Properties predicted by machine learning for known or invented materials (not first-principles results):

BL As2S3 (SG #2) / ML-r2SCAN+rVV10 (remark: this method failed a lab check) / work of separation: 0.261 J/m^2
amorphous SiO2/HfO2 with a mixed-oxide dipole layer (75% Ga, 25% Sc) / ML-r2SCAN meta-GGA (remark: a learned potential made the glass; this method failed a lab check; the HfO2 is largely crystalline) / Vt shift: 0.048 V
tetragonal SrWO4 (101) deposited on cubic InP (111)A, coincidence cell 3 / ML-r2SCAN+rVV10 with HSE06 band edges / valence band discontinuity ΔEv (positive if higher in SrWO4): -3.39 eV
Ba3 La3 O11 Ru1 Sr1 (Pm, monoclinic) / ML-r2SCAN meta-GGA / CBM effective mass: 9.0 m0
cubic SnTe (111) contacted by tetragonal Zr3Te (101) / ML-r2SCAN+rVV10 with HSE06 band edges (remark: this method failed a lab check) / n-type SBH: 0.19 eV
Mg3 N4 W1 (Pmn21, orthorhombic), carbon incorporated on the nitrogen sublattice (C_N) / ML-r2SCAN with HSE06 band edges (remark: further charges may be stable) / ε(0/1+) − Ev: 0.87 eV
ZrWO5 (C2/m) / ML-r2SCAN+rVV10 / bulk modulus B0: 78 GPa
PtBi/Si (111) Schottky junction / ML-r2SCAN with HSE06 band edges (remark: this method failed a lab check) / n-type SBH: 0.70 eV
CaSnSiO5 (C2/c), (100) surface, from the bulk band edges / ML-r2SCAN meta-GGA / ionization potential (IP): 7.21 eV
Na1 Nb1 O7 Ta1 Tl1 (Cmce, orthorhombic) / ML-r2SCAN+rVV10 / bulk modulus B0: 147 GPa
YIr on GaN(000-1) / ML-r2SCAN meta-GGA / energy per unit interface area: 0.97 J/m^2
Pa1 Ru1 (I4/m, tetragonal), neutral ruthenium vacancy defect (Vac_Ru), ruthenium chemical potential at its upper limit / ML-r2SCAN meta-GGA / formation energy: 1.77 eV
interface of In0.375Ga0.625As0.3125Sb0.6875 with Al0.375In0.625As on a (110) In0.49Ga0.51As substrate / ML-HSE06 + SOC (remark: this method failed a lab check) / valence band discontinuity ΔEv (positive if higher in In0.375Ga0.625As0.3125Sb0.6875): 0.94 eV
Ga1 Sn1 Ti6 (Amm2, orthorhombic) / ML-r2SCAN meta-GGA / estimated band-gap energy: 0.00 eV
SrMg2Sb2 (P-3m1), Sr vacancy, in the growth that favours it most / ML-r2SCAN+rVV10 with HSE06 band edges (remark: further charges may be stable) / formation energy (EF = Eg/2): 0.88 eV
O2 Pb1 Zn1 (Pnnm, orthorhombic) / ML-HSE06 hybrid DFT / estimated band-gap energy: 3.19 eV